Estimates for ideal, clean interfaces

ML-r2SCAN+rVV10 run on Fm3̄m ZrO₂ (110) covered by P6₃/mmc Tl (101̄1) (remark: this method failed a lab check: work of separation) finished: work of separation per unit area = 0.6 J/m²
ML-r2SCAN+rVV10 run on P-3m1 SiTe2(0001) on P-3m1 SnS2(0001) (remark: this method failed a lab check: work of separation) finished: work of separation per unit area = 0.3 J/m²
ML-r2SCAN+rVV10 run on Pnma Bi₂S₃ (100) covered by F4̄3m YNiSb (110) finished: work of separation per unit area = 1.4 J/m²
ML-r2SCAN+rVV10 run on Fm3̄m HoTe (100) covered by Immm V₃B₄ (001) finished: work of separation per unit area = 2.4 J/m²
ML-r2SCAN+rVV10 run on Cmcm YGe (010) covered by Fm3̄m Al (111) finished: work of separation per unit area = 1.8 J/m²
ML-r2SCAN+rVV10 run on Pm-3m FeRh(100) on P63/mmc NiSb(10-11) finished: work of separation per unit area = 3.9 J/m²
ML-r2SCAN+rVV10 run on C2/m CuNbO₃ (110) covered by Pnnm NiSb₂ (101) (remark: this method failed a lab check: work of separation) finished: work of separation per unit area = 0.7 J/m²
ML-r2SCAN+rVV10 run on Im-3m Ta(110) on F-43m BeS(100) (remark: this method failed a lab check: work of separation) finished: work of separation per unit area = 2.1 J/m²
ML-r2SCAN+rVV10 run on Pm3̄n Mo₃Ga (110) covered by C2/m Nb₂Se (001) finished: work of separation per unit area = 2.8 J/m²
ML-r2SCAN+rVV10 run on I4/mmm In(101) on Pm-3m SrTl(110) finished: work of separation per unit area = 1.3 J/m²
ML-r2SCAN+rVV10 run on SrVO₃ (110) with a CuPd (110) overlayer (remark: this method has passed no lab check, and failed one on pairs that react) finished: interface separation energy = 1.3 J/m²
ML-r2SCAN+rVV10 run on P4/nmm PaAs2(001) on Fd-3m LaRu2(111) finished: work of separation per unit area = 2 J/m²